| crystal | theory | remark | predicted Tauc band gap [eV] |
|---|---|---|---|
| melt-quenched amorphous Y2O3-SrO-HfO2 (27.4 mol% Y2O3 and 26.8 mol% HfO2, balance SrO) | ML-r2SCAN with HSE06's shift | a learned potential made the glass; this method failed a lab check | 5.05 |